Formula, Symmetry, System, Method, Remark, Result
amorphous Ge41Si35Se24, -, -, ML-r²SCAN+rVV10, a learned potential made the glass, gravimetric density 4.2 g/cc
Y4ScIn, "P21/m, monoclinic", -, ML-r²SCAN, -, electrical resistivity at 300 K 148 μΩ cm
Nb, Im-3m, dilute Al solute, ML-r²SCAN, -, heat of solution with respect to the pure elemental solute -0.7 eV
"Pd5B2(100) [C2/c]/GaSb(111)A [F-43m] interface, lattice match 3", -, -, ML-r²SCAN+rVV10 with HSE06 band edges, this method failed a lab check, Schottky barrier to the conduction band 0.6 eV
boron monosulfide, "R-3m, rhombohedral", C_{S}, ML-HSE06, further charges may be stable, (0/-) charge transition level above the VBM 1.0 eV
amorphous Mn41Ti24Si19La16 oxide, -, -, an ML model of a learned potential, -, specific mass 4.0 g/cc
Ta4CoNi4Ru, "P2, monoclinic", -, ML-r²SCAN, -, formation energy from the elements -0.3 eV/atom
Cu3PaNp2Se6, "C2/m, monoclinic", -, ML-r²SCAN, -, Drude plasma energy ħΩ_p 0.6 eV
Ra2HgRuO6, "P2/m, monoclinic", -, ML-HSE06, -, estimated band-gap energy 1.4 eV
YMg2ZnSn2, Pmc21, (110) surface, ML-r²SCAN, -, work function 3.7 eV
Li2Sc3Sb3Te8, R-3m, -, ML-r²SCAN+rVV10, -, shear modulus of elasticity 23 GPa
non-crystalline (Al2O3)0.415(SiO2)0.519(La2O3)0.067, -, -, ML-r²SCAN+rVV10, a learned potential made the glass, formation energy per atom -3.2 eV/atom
film of PdSn3 on CdS(000-1), -, -, ML-r²SCAN, -, γ_int 0.5 J m-2
PrFe2Si2, I4/mmm, -, "ML-r²SCAN, quasi-harmonic to first order", -, r²SCAN orientation-averaged coefficient of linear thermal expansion at 300 K 9 10⁻⁶/K
KYO2, "R-3m, rhombohedral", -, ML-r²SCAN, -, estimated band-gap energy 4.6 eV
Sb2CNH3F14, P21/m, (001) surface, ML-r²SCAN+rVV10, -, specific surface energy 0.1 J m-2
Cu2Ga2Te3S, "C2, monoclinic", -, ML-r²SCAN, -, electronic dielectric permittivity εel (r2SCAN meta-GGA) 11
WMoSe4, "Cmm2, orthorhombic", H_{i}, ML-HSE06, further charges may be stable, (+/0) charge transition level above the VBM 1.1 eV
Ta3Rh4Cu, "Pmma, orthorhombic", -, ML-r²SCAN, -, bulk modulus B 248 GPa
tantalum metal, "Im-3m, cubic", isolated Al solute atom, ML-r²SCAN, -, heat of solution with respect to the pure elemental solute -0.4 eV
La3AgGeSe7, P63, "La on Ag's site, in the growth that favours it most", ML-r²SCAN+rVV10 with HSE06 band edges, further charges may be stable, formation energy for EF in the middle of the band gap 2.1 eV
La4Sc2Te3Se2S4, "P-4m2, tetragonal", evaluated at temperature T = 300 K, ML-r²SCAN+rVV10, -, κL (isotopically pure) 2.7 W/mK
holmium sesquiselenide, "P1, triclinic", Mg_{Ho}, ML-r²SCAN with HSE06 band edges, further charges may be stable; 4f levels left out, (+/0) charge transition level above the VBM 0.1 eV
film of Ni4B3 on ZnO(0001), -, -, ML-r²SCAN, -, γ_int 1.3 J m-2
Ti3RuO8, "Immm, orthorhombic", V_{Ti}, ML-r²SCAN with HSE06 band edges, further charges may be stable, (0/-) charge transition level above the VBM 0.4 eV
ZnSiO2, "P1, triclinic", -, ML-HSE06, -, estimated band-gap energy 0.4 eV
FeGa(AsO4)2, "P3221, trigonal", -, ML-r²SCAN+U, -, hole effective mass mp* 13 m_e
potassium beryllium phosphate, "Pna21, orthorhombic", C_{O}, ML-r²SCAN with HSE06 band edges, further charges may be stable, (0/-) charge transition level above the VBM 4.4 eV
film of WB2 on CdSe(000-1), -, -, ML-r²SCAN, -, γ_int 1.6 J m-2
amorphous Ge36As4Se51Sb9, -, -, an ML model of a learned potential, -, specific mass 4.7 g/cc
AgTaO3/Sr0.5Pb0.5TiO3 on Sr0.5Pb0.5Zr0.25Sn0.75O3(001), -, -, an ML model of a dielectric-dependent hybrid with spin–orbit coupling, this method failed a lab check, valence-band offset (first layer minus the second layer) -0.4 eV
zinc sulphide, "R3m, rhombohedral", Li_{Zn}, ML-r²SCAN with HSE06 band edges, further charges may be stable, (0/-) charge transition level above the VBM 0.3 eV